BaBi₂S₄ (Pmm2, #25) by ML-r2SCAN -> highest phonon frequency ω_max 302 cm⁻¹
Ta₃Nb₂Co₄As₄ (R3m, #160) by ML-r2SCAN -> highest phonon frequency ω_max 313 cm⁻¹
SrSe (I4/m) by ML-r2SCAN+rVV10 -> highest phonon frequency ω_max 196 cm⁻¹
MgSn₅Se₆ (C2/m, #12) by ML-r2SCAN+rVV10 -> highest phonon frequency ω_max 219 cm⁻¹
dichromium trisulfide (Cr₂S₃) (P2₁/c, #14) by ML-r2SCAN+rVV10 -> highest phonon frequency ω_max 400 cm⁻¹
BiMnReO₆ (Cc, #9) by ML-r2SCAN+U -> highest phonon frequency ω_max 871 cm⁻¹
Li2RhSn (F-43m) by ML-r2SCAN -> highest phonon frequency ω_max 400 cm⁻¹
Ba₆Sr₅Sn₂As₄P₆ (P1̄, #2) by ML-r2SCAN+rVV10 -> highest phonon frequency ω_max 332 cm⁻¹